Calculated results with some random noise added

formula; system; theory; remark; result
zinc-blende ZnS; Ag_Zn-V_Zn complex; approximate HSE06; "Ag_Zn–v_Zn(+1) can rearrange into a lower defect; the host may rearrange around Ag_Zn–v_Zn(+1); the host may rearrange around Ag_Zn–v_Zn(0); Ag_Zn–v_Zn can rearrange into a lower defect"; position of the +1/0 level above the VBM 0.05 eV
fluorite CaF2; complex of interstitial F and a F_i interstitial; approximate HSE06; -; ε(0/-1) above the valence band maximum 2.09 eV